Estimates from a network trained on simulations for known or invented materials (not calculations).

| Formula | Symmetry | Case | Method | Remark | Result |
|---|---|---|---|---|---|
| non-crystalline La18.6Ti8.8Nb7.7O64.9 | - | - | ML-r2SCAN+rVV10 | a learned potential made the glass | formation energy relative to the pure elements -3.5 eV per atom |
| BaBeSi | P63/mmc | (10-12) surface | ML-r²SCAN | - | specific surface energy 0.7 J/m2 |